crystal & symmetry & case & method & remark & result \\
\hline
Li4Ge5O12 & P-1 & - & ML-HSE & - & electronic permittivity 3.02 \\
AlO0.83N0.447 glass & - & - & ML-r²SCAN+rVV10 & a learned potential made the glass & formation energy -2.50 eV/atom \\
Be4CdTe5 & P3m1 & Cd and Be on each other's sites, charge: 0 & ML-r²SCAN+rVV10 & - & energy to exchange two nearby atoms -0.25 eV \\
NiTi2O2(VO4)2 & P21/c & - & ML-r²SCAN+U and HSE06 & - & static dielectric constant 23.2 \\
C5H3N2S2 & C2 & - & ML-r²SCAN+rVV10 & - & mean electron effective mass 4.1 m_e \\
ThAsTe2 & Cmcm & - & ML-r²SCAN+rVV10 & - & formation energy -1.01 eV/atom \\
ScIn2Sb6As9 & Cc & C_As & ML-r²SCAN+rVV10 with HSE06 band edges & further charges may be stable & transition level above valence band (0/-1) 0.01 eV \\
Sr4Ti3Nb2O15 & P-6 & - & ML-GGA-PBEsol & - & shear modulus 72 GPa \\
monolayer GeS on Td-MoTe2 & - & - & ML-r²SCAN+rVV10 with HSE06 band edges & this method failed a lab check & electron barrier 1.64 eV \\
LaAsO4 & I4_1/amd & - & ML-r²SCAN & - & electronic permittivity by r2SCAN 3.34 \\
P4/mmm CoPt(100) on Pm-3m KHgF3(110) & - & - & ML-r²SCAN+rVV10 with HSE06 band edges & this method failed a lab check & electron barrier 0.36 eV \\
Ge11Si31Te47Se11 glass & - & - & ML-r²SCAN+D3 & a learned potential made the glass & formation energy -0.02 eV/atom \\